Estimates, from a fitted model

# ML-estimated Young's modulus [GPa]; ML-estimated volume per atom [Å³/atom]; ML-estimated thermal conductivity [W/(m K)]; ML-estimated ΔH_f [eV/at.]
Mn1.76Ta1.24: 250 13.83 7.6 -0.16
ErMn6Ga6: 170 15.02 9.6 -0.29
Pt0.8Au0.2: 170 15.32 47.8 0.05
Ru2NiTe: 170 14.81 17.5 -0.06
Ti2CSe: 260 13.44 21.2 -1.21
In4S3: 50 25.3 1.03 -0.52
Zr(TeO3)2: 59 15.99 1.79 -2.00
Sm1.8Gd0.2O3: 150 15.66 2.67 -3.78
Zn2.64Rh1.36: 140 14.40 49.0 -0.40
Hf0.96Y0.04O1.971: 260 11.45 5.6 -3.90
Ti4ZrGe4Mn: 210 16.09 4.92 -0.71
Sr2Ca2MgSi2As6: 74 24.9 1.44 -0.93
Ba0.42Ni4Sb1.3Sn10.7: 100 21.8 22.3 -0.25
Hf0.05Ti0.95 (P6_3/mmc, No. 194): 120 17.85 17.4 -0.03
BaLiBN2 (I4/mmm): 71 14.91 3.15 -1.10
ScGa2.94Sn0.06C3: 260 12.50 9.3 -0.20
K4Pd3: 21 32.3 22.4 -0.05
SrMg6Ti4O15: 240 10.53 2.80 -3.23
ZrCoAs: 240 15.17 7.8 -0.93
In0.9Pb0.1: 19 26.3 31.7 -0.05
Ce0.48La0.52 (Fm-3m): 34 35.9 9.2 -0.05
Sm4FeGa5.94Ge6.06: 110 19.23 9.9 -0.60
TiGeO4: 260 10.06 4.97 -2.60
Na6MoN4: 66 15.19 3.67 -0.43
NbVCu: 180 14.57 28.3 0.00
Nb7.52Fe5.48: 220 14.95 8.6 -0.08
Ba2Ni(BO3)2: 100 12.83 3.01 -2.75
CrTeO4: 200 11.66 6.4 -1.68
Y2Ta: 76 27.0 11.9 0.03
Ta0.3W0.7C: 598 10.56 54 -0.33
Tm12Fe2.25Pb2.75: 80 26.2 1.06 -0.38
Hg0.05Cd0.95Al2Se4: 55 25.3 1.69 -0.97